Estimated by a model fitted to DFT

monoclinic ZrO₂ (space group P2₁/c, monoclinic), titanium-nitrogen pair (Ti_Zr–Nᵢ) | ML-estimated HSE06 | binding energy ((Ti_Zr–Nᵢ)[3-] from Ti_Zr[-] + Nᵢ[2-], positive = bound) -0.07 eV
ordered Hf₀.₅Zr₀.₅O₂ (space group Pc, monoclinic), nitrogen-antimony pair (N_O–Sb_Zr), ordered mixed crystal | ML-predicted HSE06 | binding energy (Fermi energy at the conduction band edge, positive = bound) -0.27 eV
2H-MoS2 (space group P63/mmc), C on Mo's site next to F on S's site | ML-HSE06 (remark: shallow levels aren't counted) | (-/0) level relative to the valence band maximum 0.55 eV
monoclinic HfO₂, nitrogen interstitial migration, q = -3 | estimated r2SCAN | migration barrier 2.32 eV
cuprite Cu₂O, lutetium-nickel pair (Lu_Cu–Niᵢ) | ML-HSE06 | binding energy (neutral pair from neutral constituents, positive = bound) 0.26 eV
tetragonal TiSrO₃, nitrogen-scandium pair (N_O–Sc_Ti) | ML-HSE06 (remark: shallow levels aren't counted) | (4+/6+) level relative to the valence band maximum 0.62 eV
anatase TiO₂ (space group I4₁/amd, tetragonal), chromium-lithium pair (Crᵢ–Liᵢ) | ML-predicted HSE06 (remark: shallow levels aren't counted) | (2+/3+) level's depth below the conduction band minimum 0.99 eV
ZB GaAs, carbon-lanthanum pair (C_As–La_Ga) | ML-HSE06 | binding energy (Fermi energy at the valence band edge, positive = bound) 0.39 eV
c-In₂O₃, nitrogen-cobalt pair (N_O–Coᵢ) | ML-predicted HSE06 (remark: shallow levels aren't counted) | (4+/6+) level relative to the valence band maximum 0.4 eV
α-Al₂O₃ (space group R3̄c, rhombohedral), hydrogen interstitial adjacent to a vanadium interstitial | ML-HSE06 | binding energy ((Hᵢ–vanadiumᵢ)[+] from Hᵢ[0] + vanadiumᵢ[+], positive = bound) 1.89 eV
quartz-type GeO₂, phosphorus-tungsten pair (P_O–W_Ge) | estimated HSE06 | binding energy ((P_O–W_Ge)[2+] from P_O[0] + W_Ge[2+], positive = bound) 1.04 eV
zincblende CdTe, vacancy-manganese pair (Va_Te–Mnᵢ) | ML-estimated HSE06 | binding energy ((Va_Te–Mnᵢ)[0] from Va_Te[0] + Mnᵢ[0], positive = bound) 0.81 eV
Si₂N₂O (space group Cmc2₁, orthorhombic), indium-nitrogen pair (In_Si–N_O) | ML-estimated HSE06 | binding energy (Fermi energy at the valence band edge, positive = bound) 1.91 eV
orthorhombic YF₃, zirconium interstitial migration, q = +4 | estimated r2SCAN | migration barrier 2.29 eV
GaSb-I, aluminum-copper pair (Al_Ga–Cuᵢ) | surrogate HSE06 | binding energy ((Al_Ga–Cuᵢ)[+] from Al_Ga[0] + Cuᵢ[+], positive = bound) 0.04 eV
CuAu-I ordered InGaAs2 (space group P-4m2), Cl on As's site next to In on Ga's site, an ordered alloy | estimated HSE06 | binding energy ((Cl_As–In_Ga)[0] from Cl_As[0] + In_Ga[0], positive = bound) 0.54 eV
rutile SnO₂ (space group P4₂/mnm, tetragonal), carbon-vacancy pair (C_O–Va_O) | ML-HSE06 (remark: shallow levels aren't counted) | (0/+) level relative to the valence band maximum 2.6 eV
3C-SiC (space group F-43m), Cl on C's site next to P on Si's site | ML-predicted HSE06 | binding energy (Fermi energy at the valence band edge, positive = bound) -2.1 eV
beta-Ga₂O₃, gallium-site hafnium adjacent to a vanadium interstitial | ML-HSE06 | binding energy ((Hf_Ga–vanadiumᵢ)[2+] from Hf_Ga[+] + vanadiumᵢ[+], positive = bound) -0.36 eV
w-AlN, beryllium-scandium pair (Be_Al–Sc_Al) | surrogate HSE06 | binding energy ((Be_Al–Sc_Al)[-] from Be_Al[-] + Sc_Al[0], positive = bound) 0.1 eV
cubic Sc2O3 (space group Ia-3), Ag on Sc's site next to Se on O's site | surrogate HSE06 (remark: shallow levels aren't counted) | (0/+) level relative to the valence band maximum 1.69 eV
2H-WSe2 (space group P63/mmc), Cl on Se's site next to Mg on W's site | ML-estimated HSE06 | binding energy ((Cl_Se–Mg_W)[0] from Cl_Se[+] + Mg_W[-], positive = bound) 1.45 eV
fluorite-type CoSi₂, Va_Si-mediated As_Si diffusion | ML-estimated r2SCAN | migration barrier 2.04 eV
hafnon (HfSiO₄), tin-copper pair (Sn_Hf–Cuᵢ) | estimated HSE06 | binding energy (neutral pair from neutral constituents, positive = bound) 1.71 eV